Rough figures, taken from calculations and perturbed at random

wurtzite AlN, V_Al-Si_Al associate by approximate HSE06 (remark: v_Al can rearrange into a lower defect) => binding energy (positive if they attract) (Fermi level at mid-gap) 1.62 eV
ordered Hf0.5Zr0.5O2 (space group Pc), V_O-Sc_Hf associate, ordered alloy by approximate HSE06 => binding energy (positive if they attract) (between neutral defects) 3.7 eV
α-Al2O3 (space group R-3c), Ca on Al's site next to Cl on O's site by approximate HSE06 (remark: the host may rearrange around Cl_O(-1)) => binding energy (positive if they attract) (Fermi level at the conduction band's bottom) 0.13 eV
CaF2 (space group Fm-3m), vacancy of Ca next to interstitial H by approximate HSE06 => binding energy (positive if they attract) (v_Ca(-1) + H_i(+1) → v_Ca–H_i(0)) 1.43 eV
hexagonal La2O3 (space group P-3m1), N on O's site next to Si on La's site by approximate HSE06 => transition level above valence band (0/-2) 4.99 eV
zinc-blende GaP (space group F-43m), V_P-Mg_Ga associate by approximate HSE06 => transition level above valence band (-1/-2) 1.42 eV
wurtzite GaN, F_N-C_Ga associate by approximate HSE06 => binding energy (positive if they attract) (C_Ga(+1) + F_N(+2) → C_Ga–F_N(+3)) 0.77 eV
TiO2 (space group P42/mnm), Pt migration by the interstitial mechanism, rutile, charge +2 by approximate r2SCAN => migration barrier (along [0 0 1]) 1.61 eV
tungstenite (WS2) (space group P63/mmc), V_W-Nb_W associate by approximate HSE06 (remark: Nb_W–v_W(-3) may not be converged) => binding energy (positive if they attract) (Nb_W(-1) + v_W(-2) → Nb_W–v_W(-3)) -0.63 eV
quartz (SiO2) (space group P3221), C_O-Al_Si associate by approximate HSE06 (remark: Al_Si–C_O(0) has rearranged away from the named sites) => binding energy (positive if they attract) (between neutral defects) 2.17 eV
ZrO2 (space group P21/c), Be migration by the interstitial mechanism, monoclinic, charge +2 by approximate HSE06 => migration barrier (along [0 0 1]) 0.12 eV
SnO2 (space group P42/mnm), F migration by the interstitial mechanism, rutile, charge +1 by approximate r2SCAN => migration barrier (along [1 1 0]) 1.6 eV
β-Ga2O3 (space group C2/m), H_i-Cl_O associate by approximate HSE06 => binding energy (positive if they attract) (Cl_O(+1) + H_i(+1) → Cl_O–H_i(+2)) 0 eV
cuprite Cu2O (space group Pn-3m), Mo hopping between interstitial positions, charge state +2 by approximate r2SCAN (remark: The search reached its limit of time before it had tried every likely hop, so a lower path is likelier than usual) => migration barrier (in all three dimensions) 1.61 eV
sinoite (Si2N2O), H_i-B_Si associate by approximate HSE06 => binding energy (positive if they attract) (B_Si(-1) + H_i(+1) → B_Si–H_i(0)) 1.97 eV
CdTe (space group F-43m), C migration by the interstitial mechanism, zinc-blende, charge 0, unpaired electrons: 2 by approximate r2SCAN (remark: If the spin changes on the way, to 0 unpaired electrons, the barrier in r2SCAN could be as low as 0.78 eV; If the spin changes on the way, to 0 unpaired electrons, the barrier in HSE06 could be as low as 0.80 eV) => migration barrier (in all three dimensions) 0.63 eV
polar orthorhombic HfO2 (space group Pca21), Al hopping between interstitial positions, charge state +1 by approximate HSE06 => migration barrier (along [0 0 1]) 2.79 eV
zinc-blende ZnTe, V_Zn-N_Te associate by approximate HSE06 (remark: N_Te–v_Zn(+2) can rearrange into a lower defect; the host may rearrange around N_Te–v_Zn(+2); N_Te–v_Zn(+1) can rearrange into a lower defect; the host may rearrange around N_Te–v_Zn(+1); N_Te–v_Zn can rearrange into a lower defect) => transition level above valence band (+2/+1) -0.42 eV
diamond-cubic Ge (space group Fd-3m), Ge vacancy by approximate HSE06 => transition level above valence band (-1/-2) -0.12 eV
C (space group Fd-3m), Al on C's site next to Sn on C's site by approximate HSE06 => binding energy (positive if they attract) (Al_C(+1) + Sn_C(0) → Al_C–Sn_C(+1)) 3.95 eV
HfSiO4 (space group I41/amd), V_O-Ti_Hf associate by approximate HSE06 => transition level above valence band (+1/0) 3.78 eV
zinc-blende Si0.5Ge0.5, V_Si-As_Si associate, ordered alloy by approximate HSE06 (remark: As_Si–v_Si(+1) can rearrange into a lower defect; As_Si–v_Si(0) can rearrange into a lower defect) => transition level above valence band (+1/0) 0.49 eV
Si-I, O_i-Sn_Si associate by approximate HSE06 => binding energy (positive if they attract) (between neutral defects) 0.22 eV
bixbyite In2O3, F_i-F_i associate by approximate HSE06 (remark: F_i–F_i(0) can rearrange into a lower defect; F_i–F_i can rearrange into a lower defect; F_i can rearrange into a lower defect) => binding energy (positive if they attract) (F_i(0) + F_i(0) → F_i–F_i(0)) 0.41 eV